Task: estimate the ML-r2SCAN result for amorphous Co75B8Zr17 (remark: a learned potential made the glass; the modulus is about 15% above a fully relaxed glass's).
Answer: Young's modulus 140 GPa

Task: estimate the ML-r2SCAN result for amorphous Fe57B24Hf19 (remark: a learned potential made the glass; the modulus is about 15% above a fully relaxed glass's).
Answer: Young's modulus 160 GPa

Q: What does ML-r2SCAN+rVV10 give for amorphous Hf85Si9Al6 oxide (remark: a learned potential made the glass)?
A: The Young's modulus is 144 GPa.

Task: estimate the ML-r2SCAN+rVV10 result for non-crystalline Mo88H12 (mass density 2.197 g cm⁻³) (remark: a learned potential made the glass).
Answer: Young's modulus 186 GPa

Q: What does ML-r2SCAN+rVV10 give for non-crystalline 64Nb2O5·36Ta2O5 (remark: a learned potential made the glass)?
A: The Young's modulus is 72 GPa.

Task: estimate the ML-r2SCAN+rVV10 result for non-crystalline Si0.56Al0.22Zr0.22O0.329N1.041 (remark: a learned potential made the glass).
Answer: Young's modulus 189 GPa

Q: What does ML-r2SCAN+rVV10 give for non-crystalline 38.1In2O3·31.4Ga2O3·30.5ZnO (remark: a learned potential made the glass)?
A: The Young's modulus is 107 GPa.

Q: What does ML-r2SCAN+rVV10 give for non-crystalline 32.5La2O3·35.8ZrO2·31.8TiO2 (remark: a learned potential made the glass)?
A: The Young's modulus is 99 GPa.

Q: What does ML-r2SCAN+rVV10 give for non-crystalline Mo58Si9N8H25 (mass density 2.730 g cm⁻³) (remark: a learned potential made the glass)?
A: The Young's modulus is 272 GPa.

Task: estimate the ML-r2SCAN+rVV10 result for amorphous Si13Sb7As5Se75 (remark: a learned potential made the glass).
Answer: Young's modulus 13.2 GPa

Task: estimate the ML-r2SCAN result for a-W79B17P4 (remark: a learned potential made the glass; the modulus is about 15% above a fully relaxed glass's).
Answer: Young's modulus 250 GPa

Task: estimate the ML-r2SCAN+rVV10 result for non-crystalline 66.7SnO2·33.3Na2O (remark: a learned potential made the glass).
Answer: Young's modulus 74 GPa